Surrogate-model predictions

According to surrogate r²SCAN+rVV10, potassium telluride (111)/zinc aluminate (111) has a separation work of 1.71 J m-2.